Output of a DFT surrogate for real and hypothetical materials:

[ML-HSE06 on a learned potential's paths] HfGe2N4 (#91), diffusion of interstitial hafnium, ion charge: 2, path: the easiest: barrier height for migration = 1.41 eV
[ML-HSE06 on a learned potential's paths] CaWO4 (I41/a), Ca migration by the interstitial mechanism, charge: 2, path: the easiest: barrier height for migration = 0.46 eV
[ML-r2SCAN+rVV10 on a learned potential's paths] magnesium telluride (#186), migration of the magnesium vacancy, ion charge: 2, path: the easiest: barrier height for migration = 0.69 eV
[ML-r2SCAN+rVV10 on a learned potential's paths] Nb2Te3 (#12), diffusion of interstitial tellurium, path: the easiest: barrier height for migration = 0.23 eV
[ML-r2SCAN on a learned potential's paths] CaGa4O7 (C2/c), Ca migration by the interstitial mechanism, charge: 2, path: the easiest: barrier height for migration = 0.74 eV
[ML-HSE06 on a learned potential's paths] KHgF3 (Pm-3m), K migration by the vacancy mechanism, charge: 1, path: the easiest: barrier height for migration = 0.59 eV
[ML-r2SCAN+rVV10 on a learned potential's paths] Ba2Bi3 (#71), diffusion of interstitial bismuth, path: the easiest: barrier height for migration = 0.12 eV
[ML-r2SCAN on a learned potential's paths] cobalt (#194), diffusion of interstitial cobalt, path: the easiest: barrier height for migration = 0.25 eV
[ML-r2SCAN on a learned potential's paths] LiInO2 (R-3m), Li migration by the vacancy mechanism, charge: 1, path: the easiest: barrier height for migration = 0.64 eV
[ML-r2SCAN on a learned potential's paths] Sr5PtAu (P21/m), Sr migration by the vacancy mechanism, path: the easiest: barrier height for migration = 0.50 eV
[ML-r2SCAN on a learned potential's paths] NbAlGe2Se2S4 (P-1), Nb migration by the vacancy mechanism, charge: 1, path: the easiest: barrier height for migration = 1.94 eV
[ML-r2SCAN+rVV10 on a learned potential's paths] germanium arsenide (#12), diffusion of interstitial arsenic, path: the easiest: barrier height for migration = 0.30 eV